ML-hybrid DFT (HSE06) predicts that the (102) surface of BaScF5 in P212121 (from the bulk band edges) has an ionization potential of 10.22 eV.
ML-DFT (r2SCAN) predicts that hexagonal SrMgSi(101̄1) in P6₃/mmc, #194 (from the bulk band edges) has an ionization potential of 2.56 eV.
ML-hybrid DFT (HSE06) gives orthorhombic PdPtS₄(110) in Immm, #71 (from the bulk band edges) an ionization potential of 6.23 eV.
ML-DFT (r2SCAN) predicts that monoclinic Ca₃Ge₂As₄(010) in P2₁/c, #14 (from the bulk band edges) has an ionization potential of 4.45 eV.
ML-hybrid DFT (HSE06) gives triclinic Cs₂HgSb(SF)S₃(111̄) in P1̄, #2 (from the bulk band edges) an ionization potential of 5.58 eV.
ML-DFT (r2SCAN) gives triclinic GaMnF₄(001) in P1̄, #2 (from the bulk band edges) an ionization potential of 5.83 eV.
ML-DFT (r2SCAN) gives orthorhombic gadolinium titanium tantalate(120) in P2₁2₁2₁, #19 (from the bulk band edges) an ionization potential of 7.53 eV.
ML-hybrid DFT (HSE06) gives cubic Y₃NbO₇(100) in I2₁3, #199 (from the bulk band edges) an ionization potential of 6.10 eV.
ML-r2SCAN+rVV10 predicts that the (105) surface of K2VSbSe2S3 in Pm (from the bulk band edges) has an ionization potential of 5.37 eV.
ML-hybrid DFT (HSE06) predicts that monoclinic Sb₃PTe₆(101̄) in P2₁/m, #11 (from the bulk band edges) has an ionization potential of 4.68 eV.
ML-hybrid DFT (HSE06) predicts that trigonal zinc telluride(101̄0) in P3₂21, #154 (from the bulk band edges) has an ionization potential of 5.38 eV.
ML-hybrid DFT (HSE06) predicts that monoclinic Ba₂Ga₂O₅(011) in P2₁/c, #14 (from the bulk band edges) has an ionization potential of 5.37 eV.
ML-hybrid DFT (HSE06) gives the (11-1) surface of LaTaO4 in P2/c (from the bulk band edges) an ionization potential of 7.80 eV.
ML-hybrid DFT (HSE06) predicts that monoclinic AgAl₉P₄Se₈(010) in C2, #5 (from the bulk band edges) has an ionization potential of 5.91 eV.
ML-DFT (r2SCAN) gives the (11-20) surface of NiPtO3 in P63mc (from the bulk band edges) an ionization potential of 6.61 eV.
ML-hybrid DFT (HSE06) gives monoclinic tantalum pentoxide(101̄) in C2, #5 (from the bulk band edges) an ionization potential of 7.96 eV.
ML-hybrid DFT (HSE06) predicts that orthorhombic CaBe₃O₄(110) in Pmn2₁, #31 (from the bulk band edges) has an ionization potential of 6.11 eV.
ML-r2SCAN+rVV10 predicts that orthorhombic K₂CuAsSe₄(211) in Fddd, #70 (from the bulk band edges) has an ionization potential of 4.69 eV.
ML-hybrid DFT (HSE06) gives monoclinic CaLaGa₃O₇(100) in P2₁, #4 (from the bulk band edges) an ionization potential of 6.46 eV.
ML-DFT (r2SCAN) gives monoclinic LaTa₃O₉(001) in P2₁/m, #11 (from the bulk band edges) an ionization potential of 6.53 eV.
ML-r2SCAN+rVV10 gives the (001) surface of Ba3Mg2Mn3Te2Au6S12 in I4/m (from the bulk band edges) an ionization potential of 5.33 eV.
ML-r2SCAN+rVV10 predicts that orthorhombic TlBaBr₃(110) in Cmcm, #63 (from the bulk band edges) has an ionization potential of 6.46 eV.
ML-hybrid DFT (HSE06) predicts that rhombohedral Na₃Mg₃Pa₃N₈(0001) in R3̄m, #166 (from the bulk band edges) has an ionization potential of 1.98 eV.
ML-hybrid DFT (HSE06) gives tetragonal In₂GeTe(110) in I4̄2d, #122 (from the bulk band edges) an ionization potential of 4.96 eV.
ML-DFT (r2SCAN) gives monoclinic TaNb₂O₆(011) in P2₁/c, #14 (from the bulk band edges) an ionization potential of 4.36 eV.
ML-hybrid DFT (HSE06) predicts that the (100) surface of AuLiF3 in I4/mcm (from the bulk band edges) has an ionization potential of 8.31 eV.
ML-r2SCAN+rVV10 predicts that monoclinic Sb₃AsO₆(102̄) in P2₁/m, #11 (from the bulk band edges) has an ionization potential of 5.57 eV.
ML-hybrid DFT (HSE06) predicts that tetragonal molybdenum tetrafluoride(100) in I4₁/amd, #141 (from the bulk band edges) has an ionization potential of 8.53 eV.
ML-r2SCAN+rVV10 predicts that orthorhombic Li₄Bi₃AsSe₈(131) in Fdd2, #43 (from the bulk band edges) has an ionization potential of 5.20 eV.
ML-hybrid DFT (HSE06) gives the (110) surface of NaVO2F2 in P21 (from the bulk band edges) an ionization potential of 8.86 eV.
ML-hybrid DFT (HSE06) predicts that orthorhombic chlorine trifluoride oxide(011) in P2₁2₁2₁, #19 (from the bulk band edges) has an ionization potential of 9.90 eV.
ML-hybrid DFT (HSE06) gives the (11-20) surface of BiYO3 in R3c (from the bulk band edges) an ionization potential of 6.62 eV.